Approximate values from a learned model for known or invented materials (not calculations):

ScFeP (space group P21, no. 4) / ML-r2SCAN, quasi-harmonic to first order / mean linear thermal expansion at 300 K by r2SCAN: 10.5 10⁻⁶/K
cadmium carbodiimide (space group R-3m, no. 166), In_Cd defect / ML-r2SCAN with HSE06 band edges (remark: further charges may be stable) / transition level above valence band (+1/0): 2.71 eV